Estimated by a model fitted to DFT

With estimated r2SCAN+rVV10, we obtain for In (101) on fluorite-type SrF₂ (111) (remark: this method failed a lab check: a work of adhesion's change between two substrates) an ideal work of separation of 0.27 J/m^2. Calculations on Pd₁₃Te₃ (100) on CdTe (100) with estimated r2SCAN+rVV10 (remark: this method failed a lab check: work of separation) yield an ideal work of separation of 1.65 J/m^2. With estimated r2SCAN+rVV10, we obtain for YB₂ (101̄1) on AlF₃ (011̄2) (remark: this method failed a lab check: work of separation) an ideal work of separation of 0.99 J/m^2. With estimated r2SCAN+rVV10, we obtain for LaMg (100) on TaB₂ (101̄1) an ideal work of separation of 2.53 J/m^2. With estimated r2SCAN+rVV10, we obtain for Fd-3m YIr2(100) on P4/nmm ZrSiS(001) an ideal work of separation of 1.88 J/m^2. Calculations on monoclinic Al₂O₃ (100) on BeAl₂O₄ (100) with estimated r2SCAN+rVV10 yield an ideal work of separation of 1.64 J/m^2. Calculations on Zr₃Te (100) on SrZnF₄ (001) with estimated r2SCAN+rVV10 (remark: this method failed a lab check: work of separation) yield an ideal work of separation of 1.68 J/m^2. Calculations on Pm-3m TiIr3(111) on Pm-3m SrHg(111) with estimated r2SCAN+rVV10 yield an ideal work of separation of 2.55 J/m^2. Calculations on I41/amd Sn(101) on Pm-3m TmIn3(110) with estimated r2SCAN+rVV10 yield an ideal work of separation of 1.5 J/m^2. With estimated r2SCAN+rVV10, we obtain for Nb₅Ge₃ (110) on AlF₃ (011̄2) (remark: this method failed a lab check: work of separation) an ideal work of separation of 0.75 J/m^2. Calculations on WC (101̄1) on MoN (101̄1) with estimated r2SCAN+rVV10 yield an ideal work of separation of 6.11 J/m^2. Calculations on PtGe₂ (010) on HgI₂ (001) with estimated r2SCAN+rVV10 (remark: this method failed a lab check: work of separation) yield an ideal work of separation of 0.33 J/m^2.